ML estimates for possibly hypothetical materials (not calculations).

ML-DFT-r2SCAN gives LuPtO [P6̄2m] a resistivity ρ at 300 K of 32.6 micro-ohm cm.

ML-DFT-r2SCAN gives Se and O on each other's sites in CsSeO3F [P21/c] (charge: 0) a formation energy of a close antisite pair of 3.43 eV.

ML-r²SCAN with HSE06 band edges gives a Be₄B/Si (001) stack, with Sb segregated at the interface (remark: this method failed a lab check) an n-type barrier height of 0.28 eV.

ML-HSE06+D3 predicts that KCuPO4 [P21] has an estimated electronic band gap of 3.95 eV.

ML-r²SCAN with HSE06 band edges predicts that an Al-on-Sc substitution (Al_Sc) in CuScO₂ (copper scandium oxide) [R3̄m] (in the growth that favours it most) (remark: further charges may be stable) has an energy of defect formation with the Fermi level at the gap centre of 0.42 eV.

ML-DFT-PBEsol gives TiVP2 [Amm2] an estimated electronic band gap of 0.00 eV.

ML-DFT-r2SCAN predicts that KPbIr₂O₅F [P4/mmm] has a formation energy from the elements of -1.29 eV per atom.

an ML model of a dielectric-dependent hybrid+SOC gives the SrZrO₃/SrSnO₃ heterojunction, pseudomorphic on BaSn₀.₅Ge₀.₅O₃(001) (remark: this method failed a lab check) an electron barrier from the first layer into the second layer of -1.66 eV.

ML-r²SCAN+U gives tetragonal perovskite Bi₂ZnVO₆(110) an ionization potential (IP) of 4.65 eV.

ML-r²SCAN+rVV10 predicts that a fcc Ag (111)/cubic NbC (100) junction (remark: this method failed a lab check) has a W_sep of 1.61 J/m².

ML-r²SCAN+rVV10 predicts that a two-layer TiGeTe₃ slab (remark: this method failed a lab check) has a work of separation W_sep of 0.318 J/m².

ML-DFT-r2SCAN predicts that Sr₂CdO₂Br₂ [C2/m] has an estimated electronic band gap of 3.74 eV.

ML-DFT-r2SCAN gives Sc₇Si₂Ni₂Mo₃ [P4̄2m] an estimated electronic band gap of 0.00 eV.

ML-DFT-r2SCAN gives Y₇₆B₁₆W₈ metallic glass (remark: a learned potential made the glass) an energy of formation of 0.09 eV per atom.

ML-DFT-r2SCAN gives GaAlO₃(201) [Cc] a surface energy γ of 1.36 J/m².

ML-DFT-r2SCAN gives Ca₂BiF₇ [P2₁/c] (at 300 K) a κ_lat without phonon-isotope scattering of 1.40 W m⁻¹ K⁻¹.